Estimates for ideal, clean interfaces

Within ML-predicted r²SCAN+rVV10, MgTiO<sub>3</sub> (10−14) (ilmenite type) covered by Zr (0001) (remark: this method failed a lab check: a work of adhesion's change between two substrates) is found to have a work of interfacial separation per unit area of 2.06 J/m^2.